Estimates for ideal, clean interfaces

When the cubic LiZn(100)/orthorhombic perovskite KNbO3(010) interface is calculated with ML-predicted r²SCAN+rVV10 (remark: this method failed a lab check: work of separation), the work of separation is 1.02 J/m².
When R-3m Sb(0001) on Pm-3m SrTiO3(110) is calculated with ML-predicted r²SCAN+rVV10 (remark: this method failed a lab check: work of separation), the work of separation is 0.39 J/m².
We ran ML-predicted r²SCAN+rVV10 on the Sn(100)/Cu2O(111) (cuprite structure) interface (remark: this method failed a lab check: a work of adhesion's change between two substrates) and found that its work of separation is 1.26 J/m².
When the cubic Ir(100)/tetragonal BaWO4(101) interface is calculated with ML-predicted r²SCAN+rVV10 (remark: this method failed a lab check: work of separation), the work of separation is 0.73 J/m².
We ran ML-predicted r²SCAN+rVV10 on the RuAl(110)/BaF2(111) (fluorite structure) interface (remark: this method failed a lab check: a work of adhesion's change between two substrates) and found that its work of separation is 0.57 J/m².
We ran ML-predicted r²SCAN+rVV10 on the cubic MgAl2O4(111)/orthorhombic K2SO4(100) interface and found that its work of separation is 1.59 J/m².
We ran ML-predicted r²SCAN+rVV10 on the hexagonal NbN(10-12)/cubic YZn(110) interface and found that its work of separation is 3.68 J/m².
When Al3Sc(111) on C(001) (diamond structure) is calculated with ML-predicted r²SCAN+rVV10 (remark: this method failed its lab check), the work of separation is 2.88 J/m².
When the Cd(0001)/YOF(0001) (rhombohedral oxyfluoride structure) interface is calculated with ML-predicted r²SCAN+rVV10 (remark: this method failed a lab check: a work of adhesion's change between two substrates), the work of separation is 0.38 J/m².
When the cubic Laves phase YNi2(111)/hexagonal Nd(0001) interface is calculated with ML-predicted r²SCAN+rVV10, the work of separation is 2.38 J/m².
When the cubic Laves phase ZrW2(110)/cubic Ir3Ge7(110) interface is calculated with ML-predicted r²SCAN+rVV10, the work of separation is 4.37 J/m².
When the orthorhombic BaPd(010)/GaSe(0001) (P63/mmc) interface is calculated with ML-predicted r²SCAN+rVV10 (remark: this method failed a lab check: work of separation), the work of separation is 0.61 J/m².
We ran ML-predicted r²SCAN+rVV10 on P42/mnm TaO2(110) on Fm-3m ErAs(100) and found that its work of separation is 1.4 J/m².
When the tetragonal Zr2Si(101)/Mn5Si3-type Y5Si3(10-10) interface is calculated with ML-predicted r²SCAN+rVV10, the work of separation is 2.93 J/m².
We ran ML-predicted r²SCAN+rVV10 on the hexagonal WN(0001)/Td-TaIrTe4(001) interface and found that its work of separation is 1.61 J/m².
We ran ML-predicted r²SCAN+rVV10 on the Chevrel-phase Mo3Te4(10-11)/orthorhombic inverse perovskite Sr3SiO(010) interface (remark: this method failed a lab check: work of separation) and found that its work of separation is 1.64 J/m².